Machine-learning estimates, not calculations

Task: estimate the estimated HSE06 result for a N substitutional on O paired with a Te substitutional on O (N_{O}–Te_{O}) in ordered Hf0.5Zr0.5O2 (Pc, no. 7) (long-range-ordered alloy) (remark: shallow levels aren't counted).
Answer: (3+/1+) thermodynamic transition level below the conduction band edge 3.61 eV